Machine-learning estimates for materials that may not exist (not first-principles results)

When zinc molybdenum oxide (Zn2Mo3O8) (R-3m) is calculated with ML-HSE06, the optical permittivity ε_opt is 5.62.

When Mn3HS4 (P-1) is calculated with ML-r2SCAN, the clamped-ion permittivity ε∞ computed with the r2SCAN functional is 9.7.